Neural-network predictions for real and hypothetical materials (not calculations):

formula  symmetry  theory  Frohlich constant for electrons
K₂Sr₅As₃P₈  No. 4  ML-r2SCAN+rVV10 and r2SCAN  1.5
Cr₆MoO₁₂  No. 148  ML-r2SCAN  2.3